Estimated by a model fitted to DFT

{"formula": "ordered Hf0.5Zr0.5O2", "sg": "Pc", "case": "Sc_Hf-Mn_i complex, modeled as an ordered alloy", "xc": "ML-estimated HSE", "remark": "shallow levels aren't counted", "transition level below conduction band (-1/-2) [eV]": 0.86}
{"formula": "C", "sg": "Fd-3m", "case": "P_C-Sr_C complex", "xc": "estimated HSE", "remark": "shallow levels aren't counted", "transition level below conduction band (+1/0) [eV]": 3.07}
{"formula": "zinc-blende SeZn", "case": "Ni_i-O_i complex", "xc": "ML-predicted HSE", "remark": "shallow levels aren't counted", "transition level below conduction band (+1/0) [eV]": 1.39}
{"formula": "monoclinic HfO2", "sg": "P21/c", "case": "Ta on Hf's site next to W on Hf's site", "xc": "ML-estimated HSE", "remark": "shallow levels aren't counted", "transition level below conduction band (+2/+1) [eV]": 2.41}
{"formula": "c-Si", "case": "Pd_Si-Ru_Si complex", "xc": "surrogate HSE", "remark": "shallow levels aren't counted", "transition level below conduction band (+2/+1) [eV]": 0.99}
{"formula": "tungstenite (S2W)", "sg": "P63/mmc", "case": "Mn_W-Sc_W complex", "xc": "ML-predicted HSE", "remark": "shallow levels aren't counted", "transition level below conduction band (0/-1) [eV]": 1.21}
{"formula": "cubic O3Y2", "sg": "Ia-3", "case": "Ga_O-Zn_Y complex", "xc": "ML-HSE", "remark": "shallow levels aren't counted", "transition level below conduction band (-1/-2) [eV]": 1.61}
{"formula": "4H-CSi", "case": "S_C-Na_i complex", "xc": "surrogate HSE", "remark": "shallow levels aren't counted", "transition level below conduction band (+3/+2) [eV]": 1.23}
{"formula": "anatase TiO2", "sg": "I41/amd", "case": "Mo on Ti's site next to Mo on Ti's site", "xc": "ML-predicted HSE", "remark": "shallow levels aren't counted", "transition level below conduction band (+2/+1) [eV]": 0.4}
{"formula": "beta-Ga2O3", "case": "N_O-Sn_Ga complex", "xc": "estimated HSE", "remark": "shallow levels aren't counted", "transition level below conduction band (+5/+2) [eV]": 3.63}
{"formula": "c-BN", "case": "Mo_B-V_B complex", "xc": "ML-estimated HSE", "remark": "shallow levels aren't counted", "transition level below conduction band (+2/+1) [eV]": 4.44}
{"formula": "zinc-blende AsGa", "sg": "F-43m", "case": "C_As-Be_i complex", "xc": "ML-estimated HSE", "remark": "shallow levels aren't counted", "transition level below conduction band (+1/-1) [eV]": 0.04}